Compound	Space group	System	Theory	Result
(0001) Br6 Li2 Se1 surface	R-3	-	ML-r2SCAN+rVV10	surface energy γ 0.12 J/m²
Mg4ONH2	R-3m	(01-12) surface	ML-r2SCAN+rVV10	work function 3.00 eV